Properties predicted by machine learning (not simulated directly)

We ran ML-r2SCAN+rVV10 on ScTe$_{5}$ in bilayer form (remark: this method failed a lab check) and found that its work of separation is 0.327 J/m².

When LaNiSb (lanthanum nickel antimonide) in No. 194 is calculated with ML-r²SCAN, the plasma frequency is 1.99 eV.

We ran ML-r2SCAN+rVV10 on the (01-12) surface plane of Ag$_{2}$Nb$_{4}$Se$_{11}$ (silver niobium selenide) in No. 167 and found that its ionization energy is 5.38 eV.

We ran ML-r2SCAN+rVV10 on monolayer WS2 on Cr(110) and found that its unrelaxed work of separation is 1.73 J/m².

When the InAs(100)/Y$_{2}$C interface is calculated with ML-r²SCAN, the interface energy is -1.93 J/m².

When a Si$_{As}$ center in Sr$_{3}$Al$_{2}$As$_{4}$ (strontium aluminum arsenide) in No. 15 is calculated with ML-r2SCAN+rVV10 with HSE06 band edges (remark: further charges may be stable), the transition level above valence band (0/-1) is 0.43 eV.

When KSnF4 in P-1 is calculated with ML-r2SCAN+U, the shear modulus is 14.1 GPa.

We ran ML-r2SCAN+rVV10 with HSE06 band edges on the ZrSiS/ML Sb$_{2}$Te$_{3}$ contact (remark: this method failed a lab check) and found that its electron barrier is 0.22 eV.

When Al0.3125Ga0.6875As/InAs on In0.5Ga0.5P(001) is calculated with ML-HSE06 + spin-orbit coupling (remark: this method failed a lab check), the electron barrier from the first layer into the second is -0.82 eV.

When Li3AlSiO5 in Pna21 is calculated with ML-r²SCAN, the bulk modulus is 92 GPa.

We ran ML-r2SCAN+rVV10 with HSE06 band edges on Pt$_{3}$Sn(111) deposited on ZrO$_{2}$(111) (baddeleyite type) and found that its electron barrier is 1.85 eV.

When a H$_{i}$ center in ordered CuInSe$_{1.5}$S$_{0.5}$ in No. 5 (at the allowed chemical potentials that minimize its formation energy) is calculated with ML-r2SCAN with HSE06 band edges (remark: further charges may be stable), the formation energy with Fermi level in mid gap is 1.37 eV.